Estimated by a model fitted to DFT

| crystal | space group | case | theory | remark | result |
|---|---|---|---|---|---|
| hafnon, HfSiO4 | - | Al substituting for Si next to substitutional P on the Hf site | estimated HSE06 | - | Fermi-level-dependent binding energy at the valence band's top 0.56 eV |
| ZnS | F-43m | Ge migration by the vacancy mechanism, zinc-blende, on Zn's site, paired with a vacancy of Zn, charge -2 | surrogate r2SCAN | - | diffusion barrier 1.61 eV |
| MgO | Fm-3m | interstitial P diffusion, rock-salt, charge +5 | estimated HSE06 | - | migration enthalpy 3.44 eV |
| β-Si3N4 | P63/m | Si at a site normally held by N with a single Y atom replacing Si as its nearest neighbour | surrogate HSE06 | shallow levels aren't counted | location of ε(+1/0) above the valence band edge 2.16 eV |
| θ-Al2O3 | - | P(O) diffusing via V(O) with charge +1 | surrogate HSE06 | - | activation energy for migration 2.87 eV |
| polar orthorhombic HfO2 | - | Sc on Hf's site next to interstitial N | ML-estimated HSE06 | shallow levels aren't counted | location of ε(0/-1) above the valence band edge 2.83 eV |
| bixbyite Y2O3 | - | Co_int in the 0 charge state | ML-predicted HSE06 | - | migration energy 0.81 eV |
| bulk 2H-MoS2 | - | complex of silicon on the sulfur site and a vacant molybdenum site | ML-HSE06 | shallow levels aren't counted | energy of the +1/0 transition above the valence band top 0.13 eV |
| zinc-blende InP | F-43m | single W atom replacing In next to substitutional Al on the In site | estimated HSE06 | - | fixed-charge binding energy for Al_In(0) + W_In(0) → Al_In–W_In(0) -0.03 eV |
| CaF2 | Fm-3m | one Mg atom in place of a host Ca atom immediately neighbouring Ti occupying one Ca site | ML-estimated HSE06 | - | binding energy of the +3 complex -0.3 eV |
| h-BN | - | single Be atom replacing B and one Nb atom in place of a host B atom on neighbouring sites | ML-estimated HSE06 | - | binding energy (positive if they attract) (between neutral defects) 3.43 eV |
| monoclinic ZrO2 | - | Ba on Zr's site next to Y on Zr's site | ML-estimated HSE06 | shallow levels aren't counted | transition level above valence band (-1/-3) 1.87 eV |
| 2H-WS2 | P63/mmc | Mg on W's site next to interstitial Fe | ML-estimated HSE06 | - | complex binding energy for total charge 0 2.09 eV |
| Hf0.5Zr0.5O2 in hafnia's polar orthorhombic form, with Hf and Zr in alternate (001) planes | - | first-neighbour pair formed by substitutional Y on the Hf site and one W atom in place of a host Zr atom | ML-estimated HSE06 | shallow levels aren't counted | thermodynamic charge transition level (-1/-2) from the valence band 4.94 eV |
| diamond | - | In on C's site next to interstitial Cu | ML-estimated HSE06 | shallow levels aren't counted | position of the +1/0 level above the VBM 0.7 eV |
| beta-Ga2O3 | C2/m | Hf at a site normally held by Ga next to substitutional As on the O site | ML-HSE06 | - | binding energy (positive if they attract) (between neutral defects) 1.75 eV |
| BeO | P63mc | interstitial Mo diffusion, wurtzite, charge +1 | ML-estimated r2SCAN | - | migration enthalpy 1.86 eV |
| rock-salt ZrN | - | Sb_N-V_N pair | surrogate r2SCAN | - | migration enthalpy 4.14 eV |
| silicon | - | C on Si's site next to Pd on Si's site | ML-estimated HSE06 | - | E_B (neutral) 0.62 eV |
| wurtzite ZnO | P63mc | C in place of one Zn atom paired with Sr in place of one Zn atom | ML-estimated HSE06 | - | charge-neutral pair binding energy 0.69 eV |
| rutile GeO2 | - | C on O moving with a neighbouring V_O in charge state 0 | ML-estimated r2SCAN | - | hopping barrier for long-range diffusion 2.63 eV |
| CuAu-I ordered InGaAs2 | - | nearest-neighbour configuration of one O atom in an interstitial position and an interstitial Ni atom, an ordered alloy | ML-HSE06 | - | binding energy of the neutral pair 0.31 eV |
| SiGe | F-43m | interstitial Ni [+2], ordered zinc-blende | ML-HSE06 | - | hopping barrier for long-range diffusion 0.74 eV |
| diamond-cubic Ge | Fd-3m | platinum substituting for germanium paired with a Li_i interstitial | surrogate HSE06 | shallow levels aren't counted | +1/0 ionization level above the VBM 0.19 eV |